Estimates, from a fitted model

# ML-estimated fundamental gap [eV]
Cd₂TeSe = 1.44
NaFe₂BiO₅ = 1.79
K₀.₂₉Cs₀.₇₁F = 9.79
Cd0.98Hg0.02SiN2 = 3.08
FeN₂C₂S₁.₈Se₀.₂ = 3.16
Cs₂Pd₀.₉Pt₀.₁C₂ = 2.65
La₀.₀₀₉Ag₀.₆₅Bi₀.₄₄₁I₂ = 1.65
Ba3Zn6AlGaSb8 = 0.44